Surrogate-model predictions

| formula | symmetry | system | theory | result |
|---|---|---|---|---|
| wurtzite BeO | P63mc | vacancy of Be next to interstitial Fe | surrogate HSE06 | complex binding energy (isolated defects minus complex) for V(Be)′′ + Feᵢ•• → (V(Be)–Feᵢ)× 4.59 eV |
| m-O₂Zr | - | tantalum–iron defect pair (Ta(Zr)–Feᵢ) | ML-HSE06 | complex binding energy (isolated defects minus complex) for Fermi level at the host's own trapped hole's level -0.49 eV |